Rough figures, taken from calculations and perturbed at random

## θ-Al$_2$O$_3$ (C2/m), pair made of a fluorine dopant on an oxygen site and a hafnium dopant on an aluminum site (FO–HfAl)
approximate HSE results
(2-/1-) thermodynamic transition level above the valence band edge: 5.99 eV

## m-HfO$_2$, pair made of a calcium dopant on a hafnium site and a sulfur dopant on an oxygen site (CaHf–SO)
approximate HSE results
(0/2+) thermodynamic transition level above the valence band edge: 1.43 eV